Estimated by a model fitted to DFT

Calculations on a Pt₃Te₄ (0001)/lanthanum niobate (221̄) junction with ML-estimated r²SCAN+rVV10 (remark: this method failed a lab check: work of separation) yield an ideal work of separation (W_sep) of 0.47 J m⁻².
Calculations on a lanthanum monoselenide (100)/chromium disilicide (101̄0) junction with ML-estimated r²SCAN+rVV10 (remark: this method failed a lab check: work of separation) yield an ideal work of separation (W_sep) of 2.35 J m⁻².
With ML-estimated r²SCAN+rVV10, we obtain for I41md NbAs(001) on Cmc21 WP2(021) an ideal work of separation (W_sep) of 3.73 J m⁻².
Calculations on a hexagonal carbon (0001)/Ta₃S₂ (010) junction with ML-estimated r²SCAN+rVV10 yield an ideal work of separation (W_sep) of 0.34 J m⁻².
With ML-estimated r²SCAN+rVV10, we obtain for Pm-3m TmAu(111) on P63/mmc NiSb(0001) an ideal work of separation (W_sep) of 2.94 J m⁻².
With ML-estimated r²SCAN+rVV10, we obtain for C2/m MnPS3(001) on P2/c InNbO4(110) an ideal work of separation (W_sep) of 0.3 J m⁻².
With ML-estimated r²SCAN+rVV10, we obtain for Pnma FeB(110) on P6/mmm LaGa2(10-11) an ideal work of separation (W_sep) of 2.24 J m⁻².
With ML-estimated r²SCAN+rVV10, we obtain for a Sb₂Te (0001)/copper (100) junction an ideal work of separation (W_sep) of 1.38 J m⁻².
Calculations on a zirconium monotelluride (101̄1)/hafnium diboride (112̄0) junction with ML-estimated r²SCAN+rVV10 yield an ideal work of separation (W_sep) of 3.35 J m⁻².
Calculations on a RbSmS₂ (0001)/indium phosphide (111)B junction with ML-estimated r²SCAN+rVV10 yield an ideal work of separation (W_sep) of 0.64 J m⁻².
Calculations on a tungsten carbide (101̄1)/hexagonal carbon (0001) junction with ML-estimated r²SCAN+rVV10 yield an ideal work of separation (W_sep) of 1.2 J m⁻².
Calculations on a Pt₂Si₃ (0001)/barium fluoride (111) junction with ML-estimated r²SCAN+rVV10 (remark: this method failed a lab check: work of separation) yield an ideal work of separation (W_sep) of 0.73 J m⁻².
Calculations on P63mc MoN(10-10) on Cmcm YGe3(021) with ML-estimated r²SCAN+rVV10 yield an ideal work of separation (W_sep) of 2.5 J m⁻².
Calculations on a Co₂MnSi (111)/titanium silicon carbide (0001) junction with ML-estimated r²SCAN+rVV10 yield an ideal work of separation (W_sep) of 4.97 J m⁻².
With ML-estimated r²SCAN+rVV10, we obtain for P4/mmm FePt(001) on Pnma SnSe(100) (remark: this method failed a lab check: work of separation) an ideal work of separation (W_sep) of 2 J m⁻².
With ML-estimated r²SCAN+rVV10, we obtain for a strontium nitride bromide (0001)/strontium nitride iodide (0001) junction an ideal work of separation (W_sep) of 1.1 J m⁻².
With ML-estimated r²SCAN+rVV10, we obtain for Pt₃Sn (111) deposited on tantalum hemicarbide (011̄2) (anti-CdI2 type) (remark: this method has passed no lab check, and failed one on pairs that react) a separation work of 3.95 J m⁻².
Calculations on a barium zinc oxysulfide (011)/sodium yttrium sulfide (0001) junction with ML-estimated r²SCAN+rVV10 yield an ideal work of separation (W_sep) of 1.08 J m⁻².
With ML-estimated r²SCAN+rVV10, we obtain for a Pt₃Ge (112)/Hf₅Te₄ (110) junction an ideal work of separation (W_sep) of 2.41 J m⁻².
With ML-estimated r²SCAN+rVV10, we obtain for Ir(111) on Ga2O3(0001) (corundum structure) (remark: this method failed a lab check: a work of adhesion's change between two substrates) a separation work of 1.21 J m⁻².
With ML-estimated r²SCAN+rVV10, we obtain for a SrGa₄ (101)/hexagonal molybdenum disulfide (0001) junction (remark: this method failed a lab check: work of separation) an ideal work of separation (W_sep) of 0.91 J m⁻².
With ML-estimated r²SCAN+rVV10, we obtain for a ZrIr₃ (100)/ytterbium (100) junction an ideal work of separation (W_sep) of 3.44 J m⁻².
Calculations on a titanium carbide (100)/zinc diselenide (100) junction with ML-estimated r²SCAN+rVV10 (remark: this method failed a lab check: work of separation) yield an ideal work of separation (W_sep) of 1.17 J m⁻².
With ML-estimated r²SCAN+rVV10, we obtain for a Cu₃Au (100)/Ta₃S₂ (010) junction an ideal work of separation (W_sep) of 1.22 J m⁻².
Calculations on a niobium monoxide (100)/nickel monoaluminide (110) junction with ML-estimated r²SCAN+rVV10 yield an ideal work of separation (W_sep) of 3.27 J m⁻².
With ML-estimated r²SCAN+rVV10, we obtain for a V₃B₄ (001)/ScPt₃ (100) junction an ideal work of separation (W_sep) of 4.8 J m⁻².
With ML-estimated r²SCAN+rVV10, we obtain for an ytterbium (111)/silicon ditelluride (101̄0) junction an ideal work of separation (W_sep) of 2.16 J m⁻².
With ML-estimated r²SCAN+rVV10, we obtain for a tantalum disilicide (0001)/Ni₃Sn₄ (201̄) junction an ideal work of separation (W_sep) of 2.81 J m⁻².
With ML-estimated r²SCAN+rVV10, we obtain for a vanadium aluminum carbide (0001)/V₃Sn (110) junction an ideal work of separation (W_sep) of 5.05 J m⁻².
With ML-estimated r²SCAN+rVV10, we obtain for a NaErS₂ (101̄4)/strontium nitride bromide (101̄1) junction an ideal work of separation (W_sep) of 0.6 J m⁻².
Calculations on R-3m RbErO2(10-14) on Fm-3m ThO2(111) with ML-estimated r²SCAN+rVV10 yield an ideal work of separation (W_sep) of 0.93 J m⁻².
Calculations on a Bi₂GeTe₄ (0001)/gallium phosphide (110) junction with ML-estimated r²SCAN+rVV10 yield an ideal work of separation (W_sep) of 0.28 J m⁻².